Learned estimates of DFT results.

ML-r2SCAN+rVV10 gives C8H21Cl2NOPdS2 [P-1] a hole mass of 18.3 m_e. ML-r2SCAN+rVV10 gives Sr2 Te4 Zr1 [P2$_{1}$/m] a hole mass of 0.72 m_e. ML-r2SCAN+rVV10 gives Ba6 Pt1 S5 [C2/m] a hole mass of 2.32 m_e. ML-r2SCAN+rVV10 gives C16H12FNO3 [P-1] a hole mass of 10.0 m_e. ML-r2SCAN+rVV10 predicts that In4 Ra1 Se7 [Pc] has a hole mass of 1.46 m_e. ML-DFT-r2SCAN predicts that Ca2RuSbO6 [P21/c] has a hole mass of 6.0 m_e. ML-r2SCAN, averaged at 300 K, over all directions predicts that O2 Sm1 [Cmcm] has a mean hole mass of 1.62 mₑ. ML-r2SCAN+rVV10 gives Al4 In1 Se7 [Pmn2$_{1}$] a hole mass of 6.9 m_e. ML-DFT-r2SCAN predicts that Hg1 La2 O4 [C2/m] has a hole mass of 4.1 m_e. ML-DFT-r2SCAN gives Cs1 F6 Rh1 Sr1 [P312] a hole mass of 45 m_e. ML-r2SCAN+U gives ZrTi2O6 [P1] a hole mass of 3.6 m_e. ML-r2SCAN+rVV10 predicts that Pd5 Se3 Sr10 Te2 [P2$_{1}$] has a hole mass of 1.14 m_e. ML-r2SCAN+rVV10 gives Br12 Ca3 Cs4 Sr1 [Im-3m] a hole mass of 2.29 m_e. ML-DFT-r2SCAN gives Na2Zn2GaRhF12 [P1] a hole mass of 21.6 m_e. ML-DFT-r2SCAN gives Ac2 Bi1 Cu1 H6 Mg1 [P-1] a hole mass of 0.67 m_e. ML-DFT-r2SCAN gives SrHAsO$_{4}$·H$_{2}$O [Pbca] a hole mass of 18.2 m_e. ML-DFT-r2SCAN predicts that Cu1 Rh1 S2 [P2/m] has a hole mass of 1.16 m_e. ML-r2SCAN+rVV10 predicts that CuTeSeH [P21/c] has a hole mass of 0.93 m_e. ML-r2SCAN+rVV10 predicts that La3SbP2 [P21] has a hole mass of 0.48 m_e. ML-r2SCAN+U gives K1 O8 Se2 Zn1 [P-1] a hole mass of 6.5 m_e. ML-r2SCAN+U gives Ca3 Co1 O6 Sc1 [P1] a hole mass of 7.1 m_e. ML-r2SCAN+rVV10 predicts that H7C7SNO3F3 [P-1] has a hole mass of 8.3 m_e. ML-r2SCAN+rVV10 predicts that Ca1 F8 Sb2 [P1] has a hole mass of 4.4 m_e. ML-r2SCAN+rVV10 predicts that Cl5 Cs2 F1 Os1 [I4mm] has a hole mass of 4.1 m_e. ML-r2SCAN+rVV10 predicts that Br18 Li10 Pb1 Pu1 Tl2 [P-1] has a hole mass of 2.17 m_e. ML-DFT-r2SCAN predicts that Al1 Li3 O8 P2 [P1] has a hole mass of 9.1 m_e. ML-DFT-r2SCAN gives Ba3 Bi2 O8 [R-3m] a hole mass of 3.3 m_e. ML-DFT-r2SCAN predicts that La4GeTe4Se4S2 [F-43m] has a hole mass of 0.93 m_e. ML-r2SCAN+U gives HfIn2Co3Ni2O10 [P21/c] a hole mass of 5.6 m_e. ML-r2SCAN+rVV10 gives C5H4ClNO [P-1] a hole mass of 6.1 m_e. ML-DFT-r2SCAN predicts that As1 H1 Na2 Zn1 [P2$_{1}$/m] has a hole mass of 0.61 m_e. ML-DFT-r2SCAN gives B6 N20 Sr21 [P1] a hole mass of 6.1 m_e.